A fitted model's guesses (not first-principles results)

[ML-r2SCAN+U] Cu3Ga2O6V(131) slab (Cmcm): predicted surface electronic gap = 0.83 eV
[ML-r²SCAN] Ra2SrTeO6 (C2/m), (20-1) surface: predicted surface electronic gap = 2.54 eV
[ML-r²SCAN] Cd3Cl2O2(001) slab (P21/c): predicted surface electronic gap = 1.56 eV
[ML-r2SCAN+U] As2CoO8Sr2(001) slab (P21/c): predicted surface electronic gap = 3.31 eV
[ML-r2SCAN+rVV10] AgAs2In2S2Sb(021) slab (Cmm2): predicted surface electronic gap = 0.36 eV
[ML-r²SCAN] Li2O3Si(111) slab (Cmc21): predicted surface electronic gap = 4.96 eV
[ML-r2SCAN+rVV10] HfSe3(110) slab (Cmcm): predicted surface electronic gap = 0.37 eV
[ML-r2SCAN+rVV10] As2OS2 (P21/c), (100) surface: predicted surface electronic gap = 1.81 eV
[ML-r²SCAN] AlSb(P2O7)2 (Pna21), (010) surface: predicted surface electronic gap = 2.13 eV
[ML-r²SCAN] MgAs2 (P43212), (001) surface: predicted surface electronic gap = 1.11 eV
[ML-r²SCAN] O4RaSc2(001) slab (Pnma): predicted surface electronic gap = 3.16 eV
[ML-r2SCAN+rVV10] Ag2SSiTe2(110) slab (Cmc21): predicted surface electronic gap = 0.82 eV
[ML-r²SCAN] H6NaSb(0001) slab (R-3): predicted surface electronic gap = 3.04 eV
[ML-r2SCAN+U+rVV10] I2Sn(20-1) slab (C2/m): predicted surface electronic gap = 1.85 eV
[ML-r2SCAN+U] BaF8K2U(110) slab (I-4m2): predicted surface electronic gap = 1.76 eV
[ML-r2SCAN+rVV10] GeSbTe3(10-14) slab (R-3): predicted surface electronic gap = 0.36 eV
[ML-r²SCAN] Ti2(CN2)N2 (P-3m1), (10-10) surface: predicted surface electronic gap = 1.37 eV
[ML-r²SCAN] Ag2BiNa4P(115) slab (Amm2): predicted surface electronic gap = 0.72 eV
[ML-r²SCAN] LaSnSbO6 (P312), (0001) surface: predicted surface electronic gap = 3.63 eV
[ML-r2SCAN+rVV10] ordered Na0.5Li1.5SrS2(0001) slab (P3m1): predicted surface electronic gap = 3.03 eV
[ML-r²SCAN] KO3(010) slab (P21/c): predicted surface electronic gap = 1.33 eV
[ML-r²SCAN] Cd2O7Ta2(021) slab (C2/m): predicted surface electronic gap = 3.38 eV
[ML-r²SCAN] ScZn2VO6 (P-1), (010) surface: predicted surface electronic gap = 2.61 eV
[ML-r²SCAN] NaNbO3(100) slab (Amm2): predicted surface electronic gap = 2.47 eV